| Formula | Space group | Method | Absorption of a small sphere in water (400 to 700 nm) [μm²/μm³] |
|---|---|---|---|
| Zr6Zn5Sn | #71 | ML-DFT (r2SCAN) | 14 |
| Sr2CuGa | #63 | ML-DFT (r2SCAN) | 34 |
| Rh2TeSn | #59 | ML-DFT (r2SCAN) | 18 |
| HfGa3 | #221 | ML-DFT (r2SCAN) | 14 |
| Hf3MgNb16Ir4 | #12 | ML-DFT (r2SCAN) | 11 |
| Sc3Zr2NbN6 | #12 | ML-DFT (r2SCAN) | 43 |
| PdPtGeIn | #47 | ML-DFT (r2SCAN) | 17 |
| BaSbS2 | #123 | ML-r2SCAN+rVV10 | 28 |
| AgPdS4 | #12 | ML-r2SCAN+rVV10 | 20 |
| Ca2PdCo3 | #194 | ML-DFT (r2SCAN) | 19 |
| Ni2RuAg2 | Immm | ML-DFT (r2SCAN) | 13 |
| Ba3Pd4In2 | C2/m | ML-DFT (r2SCAN) | 26 |
| Sc5Ir4Ag | P4/mmm | ML-DFT (r2SCAN) | 23 |
| Sr2Ir4GaSi3 | #115 | ML-DFT (r2SCAN) | 19 |
| YAu2Al7 | #139 | ML-DFT (r2SCAN) | 10 |
| LuB2N | Pbam | ML-DFT (r2SCAN) | 22 |
| Zr2Ge3 | #63 | ML-DFT (r2SCAN) | 11 |
| Pt3Ga2 | #156 | ML-DFT (r2SCAN) | 16 |
| HfAu4GaTa2 | #166 | ML-DFT (r2SCAN) | 14 |
| Sc6Al5 | #12 | ML-DFT (r2SCAN) | 17 |
| Ba4Y2Ge6Pd3 | #132 | ML-DFT (r2SCAN) | 19 |
| V2Rh3Pt3 | #38 | ML-DFT (r2SCAN) | 6.3 |
| La4SiAsSe2 | #10 | ML-r2SCAN+rVV10 | 12 |
| Pu4AgAu2 | #26 | ML-DFT (r2SCAN) | 18 |
| Mg2Zn3Sn | #194 | ML-DFT (r2SCAN) | 7.1 |
| Zr12Zn5In15Rh8 | P4/nmm | ML-DFT (r2SCAN) | 13 |
| Hf5V5InAgRu4 | #8 | ML-DFT (r2SCAN) | 11 |
| Li2Ag5Cd5 | #12 | ML-DFT (r2SCAN) | 21 |
| Mg4PtAl | C2/m | ML-DFT (r2SCAN) | 13 |
| AuSb2Zn | #25 | ML-DFT (r2SCAN) | 13 |
| Ru2ZnS | #14 | ML-DFT (r2SCAN) | 12 |
| Au3RuCu2 | #123 | ML-DFT (r2SCAN) | 16 |